Surrogate-model predictions

We ran estimated r2SCAN+rVV10 on Li(100)/SrMg$_{2}$As$_{2}$(10$\bar{1}$1) (remark: this method failed a lab check: work of separation) and found that its interface separation energy is 0.78 J/m^2.

When Fm-3m RbF(100) on P-3m1 Nd2O3(0001) is calculated with estimated r2SCAN+rVV10, the interface separation energy is 0.36 J/m^2.

We ran estimated r2SCAN+rVV10 on TaO$_{2}$(100)/Li$_{2}$O(111) (remark: this method failed a lab check: work of separation) and found that its interface separation energy is 0.48 J/m^2.

We ran estimated r2SCAN+rVV10 on Ca$_{2}$GeO$_{4}$(101)/LuNiSb(110) and found that its interface separation energy is 1.59 J/m^2.